Predictions of a model fitted to DFT for possibly hypothetical materials (not simulated directly)

* AlO5SrTa (space group C2/c), neutral missing oxygen atom (v_O), oxygen-rich environment: ML-r²SCAN defect formation enthalpy ΔHf 6.65 eV
* tellurium trioxide (space group P2_1/c), neutral missing oxygen atom (v_O), oxygen-rich environment: ML-r²SCAN defect formation enthalpy ΔHf 1.87 eV